Estimates, from a fitted model

Columns: ML-estimated forbidden gap [eV]; ML-estimated rigidity [GPa]; ML-estimated polycrystalline bulk modulus [GPa]; ML-estimated Debye characteristic temperature [K]
Mg0.8Zn0.2O is 6.04 112 158 787
PrSCl is 2.94 31.7 66 280
SiCoSe is 0.53 93 128 507
Al2HgO4 is 3.63 62 178 406
AlSb0.2P0.8 is 1.86 43.4 83 445
Li2CaSnS4 is 2.99 19.0 38.8 300
Ba3Tm2(PO4)4 is 6.88 39.0 77 383
CsBaSbTe4 is 1.09 7.3 14.2 116